AcTi8O6 (R-3m) | ML-DFT-r2SCAN | predicted bandgap energy: 0.00 eV
CuSbS3 (Cmcm) | ML-DFT-r2SCAN | predicted bandgap energy: 0.00 eV
KLi2YP2 (P-3m1) | ML-DFT-r2SCAN | predicted bandgap energy: 1.05 eV
CsRb3P4O12·4H2O (Imm2) | ML-r2SCAN+rVV10 | predicted bandgap energy: 5.74 eV
Ti2V3S6 (R-3) | ML-r2SCANh | predicted bandgap energy: 0.64 eV
Cs2RbLi3Se3 (P1) | ML-DFT-r2SCAN | predicted bandgap energy: 2.84 eV
ZnSi (I41/amd) | ML-DFT-r2SCAN | predicted bandgap energy: 0.00 eV
Cu16Fe7YSn8S32 (I-42m) | ML-DFT-r2SCAN | predicted bandgap energy: 0.00 eV
MnV3As4Pd12Se8 (Cmmm) | ML-DFT-r2SCAN | predicted bandgap energy: 0.00 eV
Y7Rh2Te2 (Imm2) | ML-DFT-r2SCAN | predicted bandgap energy: 0.00 eV
Na3Tl2InI6 (C2/m) | ML-r2SCAN+rVV10 | predicted bandgap energy: 2.36 eV
Pd5Cu3 (Cmmm) | ML-DFT-r2SCAN | predicted bandgap energy: 0.00 eV
Au5FeO8 (F-43m) | ML-r2SCAN+U | predicted bandgap energy: 0.00 eV
Zn4Sb5I (I-4) | ML-r2SCAN+rVV10 | predicted bandgap energy: 0.86 eV
Ba2Sn3O8 (C2/m) | ML-r2SCAN+U | predicted bandgap energy: 2.89 eV
Pt31GeS32 (Imm2) | ML-DFT-r2SCAN | predicted bandgap energy: 0.29 eV